ML-DFT (r2SCAN) gives In5Pt8Ru2Ti5 (space group R-3m) a bulk modulus of 184 GPa.

ML-DFT (r2SCAN) gives S4Ta(211) (space group P4/mcc) a work function of 5.00 eV.